Values estimated by a neural network for materials that may not exist (not first-principles results):

ML-r²SCAN run on trigonal Y8P11 (P-3m1) finished: bare plasma frequency ωpl = 3.13 eV